Machine-learning estimates, not calculations

Compound  Symmetry  Case  Theory  Migration barrier [eV]
AlAs  F-43m  Cl migration by the vacancy mechanism, zinc-blende, on As's site, paired with a vacancy of As, charge +1  ML-estimated r2SCAN meta-GGA  2.6